Values estimated by a neural network.

ML-DFT (r2SCAN) predicts that Ba3Sr3LaF15 (Fd-3m) (remark: without LO-TO splitting) has a top optical phonon of 394 cm⁻¹.

ML-r2SCAN+rVV10 predicts that a neutral Pb vacancy (VPb) in Pb3I5 (C2/m) (Pb-rich) has a defect formation energy of 1.98 eV.

ML-r2SCAN+rVV10 with HSE06 band edges predicts that a film of La3TaO7 (110) on Bi2Te3 (0001) has a valence offset (film less substrate) of -0.96 eV.

ML-r2SCAN+rVV10 gives HgGaAlSe4(100) surface (P4/nbm) (from the bulk band edges) an ionization potential of 6.51 eV.

an ML model of the study of adsorption in HSE06 (starting from r2SCAN's structures) predicts that Er4Hf3O12(10-4) surface (P-1) has an adsorption energy of F by HSE06 of 1.14 eV.

ML-r2SCAN+rVV10 predicts that Ag2MgSiSe3S (P1) (remark: without LO-TO splitting) has a top optical phonon of 469 cm⁻¹.

ML-DFT (r2SCAN) gives Sc19.3Si10.6Y8O62.1 glass (remark: a learned potential made the glass) a formation energy of -3.47 eV/atom.

ML-r2SCAN+rVV10 with HSE06 band edges gives LaCuO3 (01-12) on cubic CdS (100) (remark: this method failed a lab check) an electron barrier of 1.03 eV.

ML-DFT (r2SCAN) predicts that a neutral O vacancy (VO) in orthorhombic perovskite LaTmO3 (O-rich) has a defect formation energy of 7.07 eV.

an ML model of a learned potential predicts that Sr15.1Si12.1Ta9.6O63.2 glass has a density of 4.85 g/cm³.

ML-DFT (r2SCAN) predicts that Cs6CaGeN4(101) surface (P21/m) has an ionization potential of 1.50 eV.

ML-hybrid DFT (HSE06) predicts that a Sr-on-Ba antisite (SrBa) in BaSr2WN4 (Pbca) (remark: further charges may be stable) has a transition level above valence band (+1/0) of 0.13 eV.

ML-DFT (r2SCAN) gives non-crystalline NiCoHfP (atomic ratio Ni:Co:Hf:P = 58:14:13:15) (remark: a learned potential made the glass) a density of 9.73 g/cm³.

an ML model of a dielectric-dependent hybrid with spin–orbit coupling gives BiScO3/Sr0.5Ca0.5Sn0.25Ti0.75O3 (substrate: SrSn0.5Ti0.5O3(001)) (remark: this method failed a lab check) a hole barrier from the first layer into the second of 0.92 eV.

an ML model of the study of a defect (r2SCAN, against HSE06's band edges, with one trapped carrier's self-interaction removed) predicts that the Ir interstitial (Ir_i) in BSiCN (Pmn21) (remark: further charges may be stable) has a defect's formation energy in mid-gap, under the growth that favours it of 8.67 eV.

ML-DFT (r2SCAN) gives Ba2TiNi5Ir (Cmmm) an energy of formation of -0.12 eV per atom.

ML-DFT (PBEsol) predicts that Tl4Zn2O(001) surface (C2/m) has a work function of 3.67 eV.

ML-DFT (r2SCAN) gives LiLa2HfAlS7 (P-1) a mean electron mass of 0.95 electron masses.

ML-hybrid DFT (HSE06) predicts that RbBi3O4Br2 (Amm2) has an estimated band gap of 3.32 eV.

ML-r2SCAN+rVV10 with HSE06 band edges gives a film of RbAu (110) on Na3P (0001) a valence offset (film less substrate) of 0.26 eV.

ML-r2SCAN+rVV10 with HSE06 band edges predicts that PrMg2 (100) on SrV2O6 (001) (remark: this method failed a lab check; 4f levels left out) has an electron barrier of 0.46 eV.

ML-DFT (r2SCAN) gives Si21B14C19 (P21/m) a shear modulus of 163 GPa.

ML-HSE06 with spin–orbit coupling predicts that In0.5Ga0.5As/In0.625Al0.375As on In0.375Al0.625As(001) (remark: this method failed a lab check) has an electron barrier from the first layer into the second of 0.32 eV.

ML-DFT (r2SCAN) predicts that the (001) surface of SrHf4O9 (Pmmn) has a surface energy of 1.10 J/m².